Estimated by a model fitted to DFT

Q: What does ML-estimated r2SCAN+rVV10 give for a PdCoO2(0001) (R-3m)/Ta(110) (Im-3m) junction?
A: The work of separation is 6.16 J/m².

Q: What does ML-estimated r2SCAN+rVV10 give for an Ag(110) (Fm-3m)/Pt3Ge(211) (I4/mcm) junction?
A: The work of separation is 2.33 J/m².

Task: estimate the ML-estimated r2SCAN+rVV10 result for a Zr2Si(001) (I4/mcm)/Ir3Si(101) (I4/mcm) junction.
Answer: work of separation 5.27 J/m²

Q: What does ML-estimated r2SCAN+rVV10 give for a ZnAl2Se4(100) (I-4)/RbF(100) (Fm-3m) junction?
A: The work of separation is 0.17 J/m².

Q: What does ML-estimated r2SCAN+rVV10 give for an Ag(111) (Fm-3m)/MnSb(10-10) (P6_3/mmc) junction?
A: The work of separation is 1.39 J/m².

Task: estimate the ML-estimated r2SCAN+rVV10 result for Fm-3m Au(100) on Fm-3m PtIn2(110).
Answer: work of separation 2.29 J/m²

Q: What does ML-estimated r2SCAN+rVV10 give for a LuS(100) (Fm-3m)/BaPdS2(010) (Cmcm) junction (remark: this method failed a lab check: work of separation)?
A: The work of separation is 1.13 J/m².

Q: What does ML-estimated r2SCAN+rVV10 give for P63/mmc Ti2AlN(0001) on F-43m ScNiBi(100) (remark: this method failed a lab check: work of separation)?
A: The work of separation is 2.95 J/m².